Estimates from a network trained on simulations for materials that may not exist (not calculations)

We ran ML-r2SCAN+rVV10 with HSE06 band edges on an YPd$_3$(110) (Pm-3m) contact to Si$_3$Ge(112) (P-4m2) [diamond structure (110)] (remark: this method failed a lab check) and found that its n-type Schottky barrier is 0.61 eV. When a Li(110) (Im-3m) contact to CaZrO$_3$(100) (Pnma) is calculated with ML-r2SCAN+rVV10 with HSE06 band edges (remark: this method failed a lab check), the n-type Schottky barrier is 0.65 eV. We ran ML-r²SCAN on CdGa25P25S [R3] and found that its electronic part of the relative permittivity at the r²SCAN level is 9.2. When amorphous Mo67Si27Ta6 oxide is calculated with ML-r2SCAN+rVV10 (remark: a learned potential made the glass), the Young's modulus is 44.6 GPa.